Compound	Symmetry	Case	Method	Remark	Result
fcc Al(110) contact to tetragonal Sm₂O₂Te(103)	-	-	ML-r²SCAN+rVV10 with HSE06 band edges	this method failed a lab check; 4f levels left out	n-SBH 0.45 eV
monoclinic Cs₃KCu₂As₂	Pm	-	ML-HSE	-	estimated band gap E_g 1.58 eV
InAs₀.₂₅P₀.₇₅/In₀.₇₅Al₀.₁₈₇₅Ga₀.₀₆₂₅As heterojunction (substrate: GaSb(110))	-	-	ML-HSE06+SOC	this method failed a lab check	ΔE_c (In₀.₇₅Al₀.₁₈₇₅Ga₀.₀₆₂₅As relative to InAs₀.₂₅P₀.₇₅) -0.05 eV
orthorhombic Hf₂ZrCoCu₂Al₃	Amm2	-	ML-r²SCAN	-	heat of formation -0.47 eV atom⁻¹
a-Nb–Te–S (26 at.% Nb, 32 at.% Te and 42 at.% S)	-	-	ML-r²SCAN with HSE06's shift	a learned potential made the glass; this method failed a lab check	estimated optical band gap (Tauc) 1.20 eV
monoclinic TaV₆Cr₂	C2/m	-	ML-r²SCAN	-	estimated band gap E_g 0.00 eV
amorphous Ta56Si22Hf15Zr7 oxide	-	-	ML-r²SCAN+rVV10	a learned potential made the glass	modulus of elasticity 89 GPa
tetragonal Al₁₆Sb₁₉	P4/mbm	-	ML-r²SCAN+rVV10	without LO-TO splitting	highest Γ-point phonon frequency 356 cm^-1
tetragonal Zr₂₂Cu₃Au₇N₁₉(210)	I4̄	-	ML-GGA-PBEsol	-	workfunction 3.41 eV
amorphous SiO₂/HfO₂ stack with an oxide layer whose cations are 75% titanium and 25% zirconium	-	-	ML-r²SCAN	a learned potential made the glass; this method failed a lab check; the HfO2 is largely crystalline	change in threshold voltage -0.066 V
GaAs0.8125Sb0.1875/In0.5625Al0.4375P on Al0.75Ga0.25As(001)	-	-	ML-HSE06+SOC	this method failed a lab check	ΔE_c (In₀.₅₆₂₅Al₀.₄₃₇₅P relative to GaAs₀.₈₁₂₅Sb₀.₁₈₇₅) 0.22 eV
hexagonal Mg₃Al₅Co₃SiSn(112̄0)	P6₃/mmc	-	ML-r²SCAN	-	E_surf 1.32 J m-2
triclinic Zn₇Al₈SnP₈S₈(110)	P1	-	ML-r²SCAN	-	E_surf 0.69 J m-2
Cs2PtBr2Cl4	I4/mmm	-	ML-r²SCAN+rVV10	-	hole mass 2.38 m_e
P2/c ScNbO4(110) on P42/mnm SnO2(100)	-	-	ML-r²SCAN+rVV10	this method failed a lab check	ideal work of separation (W_sep) 1.43 J m-2
Si3Te5Se	P21/c	-	ML-r²SCAN	-	electron effective mass 0.82 m_e
β-In₀.₅Ga₁.₅O₃/β-Al₁.₅In₀.₅O₃ heterojunction (substrate: β-Al₀.₂₅In₀.₂₅Ga₁.₅O₃(2̄01))	-	-	an ML model of a dielectric-dependent hybrid+SOC	this method failed a lab check	ΔE_v (β-In₀.₅Ga₁.₅O₃ relative to β-Al₁.₅In₀.₅O₃) 0.40 eV
GaSb/In₀.₁₈₇₅Al₀.₈₁₂₅P₀.₀₆₂₅Sb₀.₉₃₇₅ heterojunction (substrate: GaSb(110))	-	-	ML-HSE06+SOC	this method failed a lab check	ΔE_v (GaSb relative to In₀.₁₈₇₅Al₀.₈₁₂₅P₀.₀₆₂₅Sb₀.₉₃₇₅) 0.33 eV
Ba₀.₅Pb₀.₅HfO₃/PbSnO₃ heterojunction (substrate: SrSnO₃(001))	-	-	an ML model of a dielectric-dependent hybrid+SOC	this method failed a lab check	ΔE_c (PbSnO₃ relative to Ba₀.₅Pb₀.₅HfO₃) -1.11 eV
β-Al1.5Ga0.5O3/β-Al1.25Ga0.75O3 on β-AlIn0.25Ga0.75O3(001)	-	-	an ML model of a dielectric-dependent hybrid+SOC	this method failed a lab check	ΔE_v (β-Al₁.₅Ga₀.₅O₃ relative to β-Al₁.₂₅Ga₀.₇₅O₃) -0.09 eV
hexagonal Ca₅Mg₁₉Si₁₂	P6̄2m	-	ML-r²SCAN	-	Drude plasma frequency 0.72 eV
a-YTaO₄/GaN	-	-	ML-r²SCAN with hybrid band edges	a learned potential made the glass; this method failed a lab check	conduction band offset (CBO, YTaO₄ relative to GaN) 1.56 eV
CdSe/MgSe heterojunction (substrate: CdSe₀.₆₈₇₅Te₀.₃₁₂₅(110))	-	-	ML-HSE06+SOC	this method failed a lab check	ΔE_v (CdSe relative to MgSe) 0.68 eV
orthorhombic Mg₃RhSn₂	Immm	neutral Rh monovacancy (V_Rh), Rh-rich	ML-r²SCAN	-	energy of formation 1.58 eV